Estimates, from a fitted model

# ML-estimated band gap [electronvolts]; ML-estimated incompressibility [GPa]; ML-estimated highest Raman-active frequency [cm⁻¹]; ML-estimated formation enthalpy [eV atom⁻¹]; ML-estimated atomic volume [Å³]
C14H14CoO16 3.22 13 3367 -0.67 10.21
Pb0.02C11.98HF10N 3.09 10 2402 -0.78 11.97
BaTi0.95Zr0.05O3 3.25 120 599 -3.46 12.92
Te3Zn [No. 88] 1.02 26 193 -0.23 30.9
Ga3LaSe6 2.21 46 285 -1.15 25.4
AuIn5Se8 1.10 35 240 -0.55 27.7
BaK2Se2 3.20 23 146 -1.74 36.5
Pr3Bi(SO)3 [No. 2] 1.77 79 486 -2.58 20.1